Estimates for ideal, clean interfaces

## Cu₃Sn (100) (Pmmn) on top of CuAlO₂ (11-20) (R-3m)
ML-estimated r2SCAN+rVV10 results
remark: this method failed a lab check: work of separation
ideal work of separation: 1.07 J m⁻²

## Rh (100) (Fm-3m) on top of TiN (100) (Fm-3m)
ML-estimated r2SCAN+rVV10 results
ideal work of separation: 3.05 J m⁻²

## Hf₅Si₃ (10-10) (P6₃/mcm) on top of La₂Si₂O₇ (011) (P2₁/c)
ML-estimated r2SCAN+rVV10 results
remark: this method failed a lab check: work of separation
ideal work of separation: 1.67 J m⁻²

## TbAs (100) (Fm-3m) on top of NiB (010) (Cmcm)
ML-estimated r2SCAN+rVV10 results
ideal work of separation: 1.81 J m⁻²

## Fe₂B (101) (I4/mcm) on top of Y₂C₃ (100) (I-43d)
ML-estimated r2SCAN+rVV10 results
ideal work of separation: 2.21 J m⁻²

## KCl (110) (Fm-3m) on top of SrCuAs (10-10) (P6₃/mmc)
ML-estimated r2SCAN+rVV10 results
ideal work of separation: 0.44 J m⁻²

## Na (111) (Im-3m) on top of ZrB₁₂ (111) (Fm-3m)
ML-estimated r2SCAN+rVV10 results
ideal work of separation: 1.96 J m⁻²

## P63/mmc Ru(10-10) on R-3c Ga2O3(01-12)
ML-estimated r2SCAN+rVV10 results
remark: this method failed a lab check: work of separation
ideal work of separation: 2.06 J m⁻²